ML estimates for materials that may not exist (not simulated directly).

| Formula | Symmetry | Case | Functional | Heat of solution from its element [eV] |
|---|---|---|---|---|
| Ti | #194 | isolated V impurity | ML-DFT (r2SCAN) | 0.46 |